Values estimated by a neural network for possibly hypothetical materials (not first-principles results).

When Pm3̄m ZrIr₃(110) on top of Pnma BeAl₂O₄(100) is calculated with ML-r2SCAN+rVV10 with HSE06 band edges (remark: this method failed a lab check), the electron Schottky barrier is 4.66 eV.
When RbAgPo(1 0 1) (space group C2/c) (from the bulk band edges) is calculated with ML-HSE06, the E_vac − E_VBM is 4.00 eV.
We ran ML-r2SCAN on NiTi₂NbN₅ (space group C2/m) and found that its shear modulus μ is 114 GPa.
When Yb(IO₃)₃ (space group P4̄3m) is calculated with ML-r2SCAN, the predicted bandgap energy is 0.75 eV.
When a Fm3̄m LiF(100)/P6₃mc AlN(101̄0) junction is calculated with ML-r2SCAN+rVV10 with HSE06 band edges, the barrier height for holes going from LiF to AlN is -4.55 eV.
When Li2TaNbY5 (space group Cmc21) is calculated with ML-r2SCAN+rVV10, the predicted bandgap energy is 0.00 eV.
We ran ML-r2SCAN+U on CaLaFeCuO₆ (space group P1̄) (remark: without LO-TO splitting) and found that its highest Γ-point phonon frequency is 610 1/cm.
We ran ML-r2SCAN+rVV10 on amorphous Ta40Sb33Al27 oxide (remark: a learned potential made the glass) and found that its density (d) is 6.04 g/cm^3.
When Ba2Pd(OH)6 (space group C2/m) is calculated with ML-r2SCAN, the electron effective mass m* is 2.75 m_e.
We ran ML-r2SCAN+rVV10 on LiHf₉C₄N₆(0 0 1) (space group I4/mmm) and found that its WF is 2.62 eV.
We ran ML-r2SCAN+rVV10 with HSE06 band edges on P3121 BeF2(10-10) on P-3m1 CaBe2P2(0001) and found that its barrier height for holes going from BeF₂ to CaBe₂P₂ is -6.67 eV.
We ran ML-r2SCAN on amorphous hafnium strontium zirconium aluminum oxide (Hf₀.₆₁Sr₀.₁₉Zr₀.₁₃Al₀.₀₇O₁.₇₇₅) (remark: a learned potential made the glass) and found that its static relative permittivity εr is 17.2.
When K₂TiO₃(1 1 0) (space group Cmcm) is calculated with ML-r2SCAN, the E_vac − E_VBM is 3.80 eV.
We ran ML-r2SCAN on K₄NaAg₃O₄ (space group P4̄2m) and found that its compression modulus is 35.4 GPa.
We ran ML-r2SCAN on Y₂HfAu₆ (space group C2/m) and found that its predicted bandgap energy is 0.00 eV.
When KPd₂In₃(101̄2) (space group P6/mmm) is calculated with ML-r2SCAN+rVV10, the γ_surf is 0.78 J/m2.
We ran ML-r2SCAN+rVV10, quasi-harmonic to first order on GeInTe₂ (space group R3̄m) and found that its r²SCAN orientation-averaged coefficient of linear thermal expansion at 300 K is 21.6 ×10⁻⁶ K⁻¹.
When Ge and La on each other's sites in La5Ge3 (space group P63/mcm) (charge: 0) is calculated with ML-r2SCAN, the site-exchange energy for two neighboring atoms is 3.91 eV.
We ran ML-r2SCAN+rVV10 on the (11-3) surface of BAlSe3 (space group Cc) and found that its E_vac − E_VBM is 5.86 eV.
We ran ML-r2SCAN+D3 on amorphous Ge27Si73 (remark: a learned potential made the glass) and found that its E_form is -0.45 eV per atom.
When HgZn₈Fe₃(PO₄)₈ (space group P1̄) (300 K) is calculated with ML-r2SCAN, the phonon thermal conductivity of the isotopically pure crystal is 2.29 W/m-K.
We ran ML-r2SCAN and r2SCAN+rVV10 on MoO₂F₂ (space group P2₁/c) and found that its optical dielectric constant is 3.31.
When Ca₂IrZn₃(0001) (space group P6₃/mmc) is calculated with ML-r2SCAN, the γ_surf is 0.96 J/m2.
When the Au(111)/LaInO₃(010) interface is calculated with ML-r2SCAN+rVV10 with HSE06 band edges, the electron Schottky barrier is 2.62 eV.